Surrogate-model predictions

ML-estimated r2SCAN+rVV10 predicts that the tetragonal HfH<sub>2</sub>(101)/B3 BeTe(100) interface (remark: this method failed a lab check: work of separation) has a work of separation of 1.26 J/m². ML-estimated r2SCAN+rVV10 predicts that the hexagonal BaAg<sub>5</sub>(0001)/3C-Ag(110) interface has a work of separation of 1.91 J/m². ML-estimated r2SCAN+rVV10 predicts that Im-3m Cr(110) on P21/c XeF4(10-2) (remark: this method failed a lab check: work of separation) has a work of separation of 8.09 J/m². ML-estimated r2SCAN+rVV10 gives the orthorhombic AuSn<sub>4</sub>(110)/MAX-phase Zr<sub>2</sub>InN(0001) interface a work of separation of 3.04 J/m². ML-estimated r2SCAN+rVV10 predicts that the TiSi<sub>2</sub>(010) [Cmcm]/NaCl-type InTe(110) interface has a work of separation of 1.7 J/m². ML-estimated r2SCAN+rVV10 predicts that I4/mmm NbPd3(001) on Fm-3m NbN(100) has a work of separation of 3.06 J/m². ML-estimated r2SCAN+rVV10 gives P63/mmc WSe2(0001) on Pnma TaVO5(101) a work of separation of 0.19 J/m². ML-estimated r2SCAN+rVV10 predicts that the body-centered cubic W(100)/cubic LaH<sub>2</sub>(110) interface has a work of separation of 2.32 J/m².